Estimates, from a fitted model

# ML-estimated highest Γ-point phonon frequency [cm⁻¹]; ML-estimated room-temperature thermal conductivity [W/(m K)]; ML-estimated Debye temperature Θ_D [kelvins]
Cd0.03Cu0.97GeO3: 870 7.4 360
Sr2Cr2CuO6: 680 2.6 427
Hf0.0097Zr0.8083Ti0.2021V0.0073Si0.9709O4: 1000 6.5 685
CuVO2: 720 5.0 446
KTi2O4: 750 2.7 533
Mg(BrO3)2 (magnesium bromate): 900 2.2 279
TbRb3Fe3P4: 400 3.4 245
Cs9Ti6Cu2I29: 220 0.34 110
BaCoB2O5: 1400 2.9 375
Al10Sr6O21: 910 2.8 468
CsCdCO3F: 1500 1.5 270
Eu(RuSe3)4: 290 2.4 263
In2CoSe4: 250 2.2 194
Bi2Se1.9Te1.1 [R-3m]: 160 1.1 174
Al0.0973In0.8757Te: 240 0.75 163
Rb2SeS4: 470 0.78 174